# Machine-learning estimates for possibly hypothetical materials (not calculations)

| Crystal | Method | Remark | Energy of formation from the elements [eV atom⁻¹] |
|---|---|---|---|
| a-Sb0.58Te0.18Se0.24 | ML-r2SCAN+rVV10 | a learned potential made the glass | -0.02 |
| amorphous Sb71Mg29 oxide | ML-r2SCAN+rVV10 | a learned potential made the glass | -1.86 |